{"compound": "tellurium disulfide", "space_group": "P4₁2₁2", "method": "ML-r2SCAN meta-GGA", "αV/3 at 300 K [10⁻⁶/K]": 22}
{"compound": "ordered GaSb₀.₁₂₅As₀.₈₇₅", "space_group": "F4̄3m", "method": "ML-r2SCAN+rVV10", "αV/3 at 300 K [10⁻⁶/K]": 6}